ML-r2SCAN+U predicts that C₄Ce₂HgLi₃O₁₂ (P6₃/mmc, no. 194) has a net magnetization of 0.063 T.

ML-r2SCAN meta-GGA predicts that C₄H₅ON₂I (P-1, no. 2) has an Eg (r2SCAN, no SOC) of 3.20 eV.

ML-r2SCAN meta-GGA predicts that Au₃Co₂Cr₂Mg₂Pt₃ (Pmmm, no. 47) has an ε2^inter(1.5 eV) of 33.7.

ML-r2SCAN+rVV10 predicts that SnGe2Te2O (P42/mnm) has an ε2^inter(1 eV) of 34.0.

ML-r2SCAN+rVV10 and r2SCAN predicts that defect stannite HgIn₂Te₄ has an e⁻ polaron binding energy of 3 meV.

ML-r2SCAN meta-GGA gives CaCo₄Ge₄Sn₂ (I-42m, no. 121) a R at λ = 450 nm of 52.5 %.

ML-r2SCAN+rVV10 shifted to the HSE06 gap gives C₆H₆ZnN₁₀O₂S (P-1, no. 2) a direct optical absorption onset E_onset at 1 μm⁻¹ of 4.21 eV.

ML-r2SCAN meta-GGA gives AlCoSb₄Sr₁₀ (I422, no. 97) a bulk modulus B of 29 GPa.

ML-r2SCAN meta-GGA gives Ni13Ir3 (Amm2) an energy width ΔE of the hyperbolic window of 0.000 eV.

ML-r2SCAN meta-GGA predicts that CaMg₄Sn₂ (P4₂/mnm, no. 136) has a position of the reflectivity dip of 514 nm.

ML-r2SCAN meta-GGA predicts that Au₆Cr₆Sc (Immm, no. 71) has an ε2^inter(1.25 eV) of 32.3.

ML-r2SCAN meta-GGA predicts that Sb3Ge (I4/mcm) has a lowest bare plasma energy over all polarisations of 6.38 eV.